Read every value below as a machine-learned estimate of what the stated method would give, not as a calculation or measurement. Some random noise has been added.

Our ML-predicted HSE06 estimate of the defect binding energy (pair and separate parts all uncharged, positive means bound) for Ni on the Si sublattice as a nearest neighbour of an extra Mn atom between lattice sites in SiGe (F-43m) is 1.8 eV.
Applied to an interstitial Li atom and the Ta-on-Ge substitution side by side in Ge (Fd-3m), ML-predicted HSE06 gives the defect binding energy (pair and separate parts all uncharged, positive means bound) as 0.5 eV.
[ML-predicted HSE06] The full dissociation energy (cost of separating the cluster into a vacancy and individual dopants, all neutral) for a vacancy whose nearest neighbours include three Bi and one Be in germanium is about 5.6 eV.
For a pair of adjacent defects in SiGe, ordered as zinc blende (the real alloy is random) comprising P at a site normally held by Si and an extra Co atom between lattice sites, the ML-predicted HSE06 pair stabilization energy (energy saved by combining two neutral defects into a neutral complex) is 0.4 eV.
The ML-predicted HSE06 functional places the pair binding energy for one Cu atom in place of a host Ge atom in the first coordination shell of Zr at a site normally held by Ge in germanium (remark: all defects neutral) at 1.0 eV.
The ML-predicted HSE06 result for the interstitial trapping energy (energy before capture minus energy after, neutral charge states throughout) of the defect in germanium made by adding one F atom in an interstitial position to a vacancy whose nearest neighbours include one As is 2.0 eV.
